Estimates for ideal, clean interfaces

| Formula | Functional | Remark | Result |
|---|---|---|---|
| film of Mo(110) on HfGe₂(010) | ML-estimated r²SCAN+rVV10 | - | separation work 4 J/m2 |
| Pb(001) on a BiOCl(001) substrate | ML-estimated r²SCAN+rVV10 | this method failed a lab check: a work of adhesion's change between two substrates | ideal work of separation (W_sep) 0.3 J/m2 |